Estimates for ideal, clean interfaces

film of I4/mcm SrS<sub>2</sub>(001) on P4/nmm PrOCl(001) / ML-r2SCAN+rVV10 / work of separation 0.35 J/m²
In(101) deposited on LaInO<sub>3</sub>(001) / ML-r2SCAN+rVV10 (remark: this method failed a lab check: a work of adhesion's change between two substrates) / work of separation 0.9 J/m²